Neural-network predictions for materials that may not exist (not simulated directly).

Q: What does ML-DFT (PBEsol) give for Pd6Cu5Ge (Cmmm)?
A: The elastic shear modulus is 57 GPa.